# Approximate values from a learned model for real and hypothetical materials

When triclinic C10H9N3O2Cr2 (P-1) is calculated with ML-DFT (r2SCAN), the r2SCAN Eg w/o SOC is 2.25 eV.
We ran ML-DFT (r2SCAN) on rhombohedral Ba4GePPt12Au2 (R-3m) and found that its position of the lowest plasmon resonance is 11.7 eV.
When Ce2GeO4 (Fd-3m) is calculated with ML-r²SCAN+U, the E(next same-spin CB) − E(lowest CB) is 0.07 eV.
When BiNbO4 (C2/c) is calculated with ML-DFT (r2SCAN), the electron density-of-states effective mass is 2.8 m₀.
We ran ML-r²SCAN+rVV10 with HSE06 band edges on the cubic BaSnO3(100)/tetragonal ZnSnAs2(110) interface and found that its conduction band step from the substrate to the film is -0.47 eV.
When monoclinic Mn5MgO12 (C2/m) is calculated with ML-r²SCAN+U+rVV10, the AU is 11.4.
We ran ML-r²SCAN+rVV10 on monoclinic Ni5MgAs4 (C2) and found that its AU is 0.55.
We ran ML-DFT (r2SCAN) on Al6Tl4V13Fe3 (Pmm2) and found that its vF,rms is 1.83 ×10⁵ m/s.
When monoclinic IrNi3Si4 (Pm) is calculated with ML-DFT (r2SCAN), the average interband contribution to Im(ε) in the 800–2500 nm range is 16.6.
We ran ML-DFT (r2SCAN) on tetragonal NbGdNaKO5 (P4/nmm) (at 300 K) and found that its tunnelling contribution as a percentage of thermal conductivity is 15.2.
We ran ML-r²SCAN+U on triclinic Mn2CaRaO6 (P-1) and found that its volume magnetization μ0M is 0.003 T.
We ran ML-DFT (r2SCAN) on GdInWO6 (P-31c) and found that its estimated smallest direct gap is 3.17 eV.
When Sn(100) on MgAl2O4(001) (spinel structure) is calculated with ML-r²SCAN+rVV10 (remark: this method failed a lab check), the equilibrium contact angle is 107 °.
We ran ML-DFT (r2SCAN) on triclinic LiSiBi2BO7 (P-1) and found that its magnetization M is 0.000 μ_B/atom.
When triclinic C18H16Te2 (P-1) is calculated with ML-r²SCAN+rVV10 shifted to the HSE06 gap, the direct-transition absorption onset at α = 1 × 10⁴ cm⁻¹ is 3.09 eV.
We ran ML-r²SCAN and HSE06 on tetragonal CaRa2Si2O7 (P-421m) and found that its magnitude of dh is 0.00 pC/N.